Surrogate-model predictions

## C2/m NbSb2(10-1) on Pm-3m FeRh(110)
ML-r2SCAN+rVV10 results
work of separation: 2.2 J/m²

## AlGaAs2 (001) (P-4m2) [zincblende (100)]/BN (100) (F-43m)
ML-r2SCAN+rVV10 results
work of separation: 1.3 J/m²